Surrogate-model predictions

When β-gallia-structured Ga₂O₃(100) with a CuPd(110) overlayer is calculated with ML-predicted r²SCAN+rVV10 (remark: this method failed a lab check: a work of adhesion's change between two substrates), the work of separation is 0.97 J/m².